Output of a DFT surrogate for materials that may not exist (not simulated directly)

At the ML-r²SCAN+rVV10 level, β-Mo₂N(001) grown on tetragonal SrO₂(001) shows a minimum distance across the interface d_min of 1.86 Å.
At the ML-r²SCAN+rVV10 level, Im-3m Mo(110) on Pna21 BiInO3(100) shows a minimum distance across the interface d_min of 2.01 Å.
According to ML-r²SCAN+rVV10, cubic Cu₃VS₄(110) grown on rhombohedral Ni₃S₂(101̄1) has a minimum distance across the interface d_min of 2.18 Å.
According to ML-r²SCAN+rVV10, monoclinic TaAs₂(101̄) grown on 413 MAX phase AlTi₄N₃(0001) has a minimum distance across the interface d_min of 2.43 Å.